Machine-learning estimates for known or invented materials (not simulated directly)

With ML-DFT (r2SCAN), we obtain for LaMg4Ni2 (P42/mnm) a shear modulus of 23.5 GPa.
With ML-DFT (r2SCAN), we obtain for a neutral F vacancy in La₇O₅F₁₁ (C2) (F-rich conditions) a formation energy of 6.47 eV.
With ML-r2SCAN+rVV10, we obtain for ScAlN₂(110) [wurtzite (10-10)] on a NiAl(110) substrate (remark: this method failed a lab check) a work of separation of 2.05 J/m².
Calculations on ReSi on diamond(110) with ML-DFT (r2SCAN) yield an interface energy of 4.02 J/m².